Machine-learning estimates, not calculations

We ran surrogate DFT-HSE06 on Na on Hf's site next to interstitial Li in monoclinic HfO2 (P21/c) and found that its pair binding energy for Na<sub>Hf</sub> (q = +1) + Li<sub>i</sub> (q = +1) ⇌ (Na<sub>Hf</sub>–Li<sub>i</sub>) (q = +2) (energy cost of separating the pair) is 0.11 eV.
When a pair made of an O-site vacancy and F at an interstitial site (V<sub>O</sub>–F<sub>i</sub>) in α-quartz O<sub>2</sub>Si (P3<sub>2</sub>21, no. 154) is calculated with ML-DFT-HSE06, the pair binding energy for V<sub>O</sub> (q = +2) + F<sub>i</sub> (q = -1) ⇌ (V<sub>O</sub>–F<sub>i</sub>) (q = +1) (energy cost of separating the pair) is 4.79 eV.
When a pair made of Hf at the In position and La at the Zn position (Hf<sub>In</sub>–La<sub>Zn</sub>) in GaInO<sub>4</sub>Zn (P2/m, no. 10) (an ordered alloy) is calculated with surrogate DFT-HSE06, the pair binding energy for Hf<sub>In</sub> (q = +1) + La<sub>Zn</sub> (q = +1) ⇌ (Hf<sub>In</sub>–La<sub>Zn</sub>) (q = +2) (energy cost of separating the pair) is -0.08 eV.
We ran ML-estimated DFT-HSE06 on a pair made of As at the N position and Te at the N position (As<sub>N</sub>–Te<sub>N</sub>) in wurtzite GaN (P6<sub>3</sub>mc, no. 186) and found that its pair binding energy for Fermi energy at the valence band edge (energy cost of separating the pair) is 0.55 eV.
When B on Al's site next to Ni on Al's site in wurtzite AlN (P63mc) is calculated with ML-DFT-HSE06, the pair binding energy for neutral pair from neutral constituents (energy cost of separating the pair) is 0.28 eV.
When vacancy-mediated Zn diffusion on the C sublattice in diamond-cubic C (2- charge state) is calculated with estimated DFT-r2SCAN, the migration barrier is 8.42 eV.
We ran ML-DFT-HSE06 on a pair made of C at the Sn position and Y at the Sn position (C<sub>Sn</sub>–Y<sub>Sn</sub>) in alpha-OSn and found that its pair binding energy for Fermi energy at the valence band edge (energy cost of separating the pair) is 0.17 eV.
When S on O's site next to a vacancy of La in hexagonal La2O3 (P-3m1) is calculated with ML-predicted DFT-HSE06, the pair binding energy for S<sub>O</sub> (q = +2) + V<sub>La</sub> (q = -1) ⇌ (S<sub>O</sub>–V<sub>La</sub>) (q = +1) (energy cost of separating the pair) is 4.57 eV.